About these data: all values are estimated by a machine-learned model of the named method and are neither calculated nor measured. Some random noise has been added.

The predicted neutral-pair binding energy for one Co atom in an interstitial position and the Ag interstitial on neighbouring sites in germanium, using ML-estimated HSE06, is about 0.71 eV.
Using ML-estimated r2SCAN, we find that the interfacial segregation energy for a single Ag interstitial at the interface of HfGe on Ge(110) (remark: an idealized interface) is about -1.55 eV.
[ML-estimated r2SCAN] The segregation energy (energy change on moving the dopant from inside the semiconductor to its most stable interface site) for substitutional N at the plane of contact between TaPd3 (relaxed from COD 1523443) and Ge(111) (remark: an idealized interface) is -1.4 eV.
Applied to the nearest-neighbour configuration of the Pt interstitial and a single P atom replacing As in GaAs, ML-estimated HSE06 gives the binding energy (energy released when two neutral defects form a neutral pair) as 0.5 eV.
ML-estimated r2SCAN | the Os/SiGe(001) interface with the In_Si substitutional defect (remark: an idealized interface) | energy of segregation (dopant at the optimal interface site minus dopant in the semiconductor) | -1.0 eV
Property: binding energy (energy released when two neutral defects form a neutral pair); system: an added Mo atom on top of the layer adjacent to a single vanadium adatom in monolayer MoTe2; ML-estimated HSE06 value: about 2.2 eV.
